Estimates for ideal, clean interfaces

L12 Ni3Si(110)/cubic CdS(110); surrogate r2SCAN+rVV10 (remark: this method failed a lab check: work of separation); work of separation: 2.12 J/m²
Pna21 CdP2(110) on I41/a SrZnF4(001); surrogate r2SCAN+rVV10; work of separation: 0.64 J/m²
CoAl(110) on GeO2(0001) (quartz structure); surrogate r2SCAN+rVV10 (remark: this method failed a lab check: a work of adhesion's change between two substrates); work of separation: 0.41 J/m²
hexagonal Hf5Si3(10-10)/bcc W(110); surrogate r2SCAN+rVV10; work of separation: 5.54 J/m²
R-3c RhF3(10-14) on F-43m VFeSb(110); surrogate r2SCAN+rVV10; work of separation: 2.91 J/m²
tetragonal Nb5Si3(101)/fcc Ag(111); surrogate r2SCAN+rVV10; work of separation: 2.52 J/m²
Fm-3m LaSe(100) on Fd-3m TiW(110) [bcc (110)]; surrogate r2SCAN+rVV10; work of separation: 1.97 J/m²
TaN(10-10) [P-6m2]/tetragonal Mo5Si3(110); surrogate r2SCAN+rVV10; work of separation: 2.57 J/m²
P63mc KSnAs(10-10) on Cmcm BaZnOS(010); surrogate r2SCAN+rVV10; work of separation: 0.46 J/m²
CuPd(110)/Ti-terminated 211 MAX-type Ti2AlC(0001) interface; surrogate r2SCAN+rVV10 (remark: this method has passed no lab check, and failed one on pairs that react); work of separation: 4.83 J/m²
orthorhombic Mo2C(101)/bcc Nb(110); surrogate r2SCAN+rVV10; work of separation: 4.75 J/m²
Pm-3m NdCd(110) on Fm-3m Pt(111); surrogate r2SCAN+rVV10; work of separation: 4.09 J/m²
R-3c TeO3(11-20) on P21/m HfS3(001); surrogate r2SCAN+rVV10; work of separation: 0.75 J/m²
trigonal Nd2O2S(0001)/rosiaite-type PbSb2O6(11-20); surrogate r2SCAN+rVV10; work of separation: 1.36 J/m²
rhombohedral KErS2(0001)/tetragonal BaTiO3(100); surrogate r2SCAN+rVV10; work of separation: 0.59 J/m²
MAX-phase Zr2InN(0001)/rhombohedral Ba2BiSbO6(11-20); surrogate r2SCAN+rVV10 (remark: this method failed a lab check: work of separation); work of separation: 3.84 J/m²